crystal	symmetry	system	method	remark	result
LaSrSbTe	#160	Mg<sub>La</sub>, in the growth environment that most promotes this defect	ML-r2SCAN+rVV10 with HSE06 band edges	further charges may be stable	formation energy for E<sub>F</sub> in the middle of the band gap 1.03 eV
SrZr2O5	Cmcm	-	ML-r2SCAN	without LO-TO splitting	maximum zone-center phonon frequency (no LO-TO splitting) 750 1/cm
ordered Al<sub>1.5</sub>In<sub>0.5</sub>O<sub>3</sub>	#148	In<sub>i</sub>, in the growth environment that most promotes this defect	ML-r2SCAN with HSE06 band edges	further charges may be stable	formation energy for E<sub>F</sub> in the middle of the band gap 4.91 eV
Cmcm CaTi2O4(001) on Pnma BeAl2O4(010)	-	-	ML-r2SCAN+rVV10 with HSE06 band edges	this method failed a lab check	electron barrier height 2.97 eV